A fitted model's guesses for known or invented materials (not simulated directly).

When K2PuS4U(0 0 1) surface (No. 10) is calculated with an ML model of the study of adsorption in HSE06+D4 (starting from r2SCAN+rVV10's structures), the adsorption energy of CO by HSE06+D4 is -0.46 eV.

When Ge2Si(1 2 0) surface (No. 74) is calculated with an ML model of the study of adsorption in HSE06 (starting from r2SCAN's structures), the adsorption energy of S by HSE06 is -0.75 eV.

When AlPdTb(1 0 1) surface (No. 62) is calculated with ML-RPBE, the adsorption energy of CH3 by RPBE is 0.41 eV.

When the (100) surface of Mn2Fe11Ge7 (P-4m2) is calculated with ML-RPBE, the adsorption energy of CO by RPBE is -1.54 eV.

We ran an ML model of the study of adsorption in HSE06 (starting from r2SCAN's structures) on the (11-20) surface of Ti6CuSb2 (P-62m) and found that its adsorption energy of H by HSE06 is -1.43 eV.

When ordered Hf2.5Ti1.5Si2N(0 4 1) surface (No. 63) is calculated with ML-RPBE, the adsorption energy of CO by RPBE is -2.16 eV.

We ran an ML model of the study of adsorption in HSE06+D4 (starting from r2SCAN's structures) on AgAl6La(1 1 1) surface (No. 123) and found that its adsorption energy of H by HSE06+D4 is -0.39 eV.

When the (010) surface of La3GaTe6 (Cmc21) is calculated with ML-RPBE, the adsorption energy of OH by RPBE is -0.30 eV.

When MgPd5Y(0 0 1) surface (No. 123) is calculated with an ML model of the study of adsorption in HSE06 (starting from r2SCAN's structures), the adsorption energy of O by HSE06 is 0.81 eV.

When O7PdTa2(1 1 0) surface (No. 65) is calculated with an ML model of the study of adsorption in HSE06+D4 (starting from r2SCAN's structures), the adsorption energy of O by HSE06+D4 is 3.13 eV.

When the (100) surface of CuAu3Te4 (C2/m) is calculated with ML-RPBE, the adsorption energy of C by RPBE is 4.44 eV.

When CeMgPt(11-20) surface (No. 189) is calculated with ML-RPBE, the adsorption energy of H by RPBE is -0.55 eV.